crystal & symmetry & theory & E$_g$ (r2SCAN, no SOC) [eV] \\
\hline
C$_2$H$_2$AlF$_3$IN & P2$_1$/c & ML-r2SCAN & 2.95 \\
Sr(OH)$_2$ & P2$_1$/c & ML-r2SCAN & 5.17 \\
W₂AlAgO₈ & No. 164 & ML-r2SCAN & 4.22 \\
Ba8P3NBr4 & R-3m & ML-r2SCAN & 1.29 \\
RbNaAu$_2$S$_2$ & Amm2 & ML-r2SCAN & 2.20 \\
K$_2$MgP$_2$S$_6$ & P2$_1$/c & ML-r2SCAN & 3.46 \\
C$_{16}$H$_{14}$Br$_4$O$_4$ & P$\bar{1}$ & ML-r2SCAN & 2.36 \\
Mg2AuInSe4 & I-42m & ML-r2SCAN & 1.04 \\
NaBa4Y10O18ClF2 & P21/c & ML-r2SCAN & 4.17 \\
NbOF$_3$ & Cmcm & ML-r2SCAN & 2.96 \\
Cs$_3$Mn$_2$Br$_3$Cl$_4$ & Immm & ML-r2SCAN & 3.94 \\
BaNbSbO$_6$ & P$\bar{3}$1c & ML-r2SCAN & 3.04 \\
PtB2Mo4O16 & P-1 & ML-r2SCAN & 1.37 \\
C7H19ClN2 & P21 & ML-r2SCAN & 5.95 \\
Sr2Al3InTe8 & P-1 & ML-r2SCAN & 1.27 \\
MgSb$_4$O$_8$ & P1 & ML-r2SCAN & 2.49 \\
CsLiS & Pnma & ML-r2SCAN & 3.24 \\
AgHfON & P4/mmm & ML-r2SCAN & 0.92 \\
Ra12LiNp6Ta3Ag2O36 & P3m1 & ML-r2SCAN & 0.98 \\
YAg(SeO$_4$)$_2$ & P2$_1$2$_1$2$_1$ & ML-r2SCAN & 2.60 \\
BaV2O6 & Pmma & ML-r2SCAN & 2.48 \\
Li$_3$MnCrO$_8$ & P$\bar{1}$ & ML-r2SCAN & 1.46 \\
BaSrTeF2 & P4mm & ML-r2SCAN & 2.88 \\
Pb$_2$ZnF$_6$ & P4$_2$/ncm & ML-r2SCAN & 4.78 \\
Zn2O(SeO4) & C2/m & ML-r2SCAN & 2.45 \\
K$_5$TaS$_4$F$_2$ & Amm2 & ML-r2SCAN & 3.35 \\
SnTeO$_4$F$_2$ & P$\bar{4}$2$_1$m & ML-r2SCAN & 2.12 \\
Ba$_6$Be$_2$CdMo$_3$O$_{18}$ & C2/m & ML-r2SCAN & 3.02 \\
Na$_3$Bi$_3$Te$_7$S & C2/c & ML-r2SCAN & 0.79 \\
PbAl$_2$Se$_2$S$_2$ & Cccm & ML-r2SCAN & 2.65 \\
Rb$_2$ZrIBr$_5$ & I4mm & ML-r2SCAN & 2.47 \\
ReTc3Se3SO26 & P2/c & ML-r2SCAN & 1.89 \\